Calculated results with some random noise added

sinoite (Si2N2O), C-on-N substitution paired with N on the O site
functional: approximate DFT-HSE06
binding energy (C_N^0 + N_O^+ ⇌ (C_N–N_O)^+, positive if bound): 1.14 eV

monoclinic ZrO2, Hf-on-Zr substitution paired with a F interstitial defect
functional: approximate DFT-HSE06
remark: Hf_Zr–F_i can rearrange into a lower defect; the host may rearrange around F_i(0); F_i can rearrange into a lower defect
binding energy (Hf_Zr^0 + F_i^0 ⇌ (Hf_Zr–F_i)^0, positive if bound): -0.17 eV